Machine-learning estimates for real and hypothetical materials (not calculations):

Q: What does ML-r²SCAN give for the (001) facet of CaPt2SnO6 (P2/m)?
A: The ionization energy is 5.2 eV.

Q: What does ML-r²SCAN give for Mg2AuGa3 (P3m1)?
A: The plasma frequency is 5.6 eV.

Q: What does ML-r²SCAN give for Sc3Ga10Bi3O24 (Pmma)?
A: The mean lattice thermal conductivity with one isotope of each element at 300 K by the Boltzmann equation in r2SCAN is 4 W/(m K).

Q: What does ML-r2SCAN+rVV10 give for a neutral selenium-site vacancy (v_Se) in V2Ni6Ge2Se15 (R-3m) (Se-rich)?
A: The defect formation energy is 1.6 eV.

Task: estimate the ML-r²SCAN result for the (10-2) facet of MnFe4Si (P-1).
Answer: surface energy 2.2 J/m2

Q: What does ML-HSE06+SOC give for the InAs–Al0.875Ga0.125As0.0625Sb0.9375 heterointerface (substrate: AlSb(001)) (remark: this method failed a lab check)?
A: The hole barrier from the first layer into the second is -0.2 eV.

Task: estimate the ML-r2SCAN+rVV10 result for amorphous Ga45Si34Sn21 oxide (remark: a learned potential made the glass).
Answer: density 4.4 g/cm³

Task: estimate the ML-r²SCAN result for Cs3TeF (Pm-3m) (remark: without LO-TO splitting).
Answer: top optical phonon 160 cm-1

Q: What does ML-r2SCAN+rVV10 with HSE06 band edges give for F-43m TaRuSb(110) on top of P-3m1 Hf2N2S(01-11)?
A: The valence offset (film less substrate) is 0.8 eV.

Q: What does ML-r2SCAN+rVV10 give for glassy Si0.62B0.38O0.831N0.653 (remark: a learned potential made the glass)?
A: The density is 2.4 g/cm³.

Task: estimate the ML-r2SCAN+rVV10 result for F-43m ZnS(110) on an Immm Na2PtS2(001) substrate (remark: this method failed a lab check).
Answer: work of separation 0.3 J/m²

Task: estimate the ML-HSE result for the (001) facet of hafnium pyrovanadate (P21/c) (from the bulk band edges).
Answer: ionization energy 9.7 eV

Task: estimate the ML-r2SCAN+rVV10 with HSE06 band edges result for single-layer BiOI contacted by VN(100) (remark: this method failed a lab check).
Answer: electron barrier -0.5 eV

Q: What does ML-HSE give for the (211) facet of MnSc2O4 (Fd-3m) (from the bulk band edges)?
A: The ionization energy is 5.7 eV.

Task: estimate the ML-r²SCAN result for Si at infinite dilution in bct indium.
Answer: heat of solution from its element 1.2 eV

Q: What does ML-r2SCAN and r2SCAN+rVV10 give for Rb6Li6Th3Ge2S14 (Cc)?
A: The static permittivity is 13.

Q: What does ML-r2SCAN+rVV10 with HSE06 band edges give for I4/mmm Ca4Bi2O(001) on R-3c Al2O3(01-12), fit 2?
A: The valence offset (film less substrate) is 4.8 eV.

Q: What does ML-r2SCAN+rVV10 give for La6BiS2Se3 (C2/m)?
A: The energy of formation is -2.1 eV/atom.

Task: estimate the ML-HSE result for Rb4CaHg3Cl12 (Pnma).
Answer: electronic permittivity 2.9

Task: estimate the ML model of a dielectric-dependent hybrid+SOC result for the β-(In0.125Ga0.875)2O3–β-(Al0.625Ga0.375)2O3 heterointerface (substrate: β-Al0.75Ga1.25O3(010)) (remark: this method failed a lab check).
Answer: hole barrier from the first layer into the second 0.1 eV

Task: estimate the ML-r²SCAN result for the crystalline Nb3MoC4/Al2O3 interface, interfacial oxygen 4.5 nm⁻² (remark: a learned potential made the glass; this method failed a lab check).
Answer: effective work function 4.3 eV

Task: estimate the ML-r2SCAN with HSE06 band edges result for an oxygen self-interstitial (O_i) in BaAs2O6 (C2/c) (remark: further charges may be stable).
Answer: transition level above valence band (+1/0) 1.5 eV

Q: What does ML-HSE06+SOC give for the InPSb (43.75% Sb)–In0.5Al0.5As0.4375Sb0.5625 heterointerface (substrate: GaSb(001)) (remark: this method failed a lab check)?
A: The electron barrier from the first layer into the second is 0.4 eV.

Task: estimate the ML-r²SCAN result for rhenium dinitride (P21/c).
Answer: plasma frequency 0.9 eV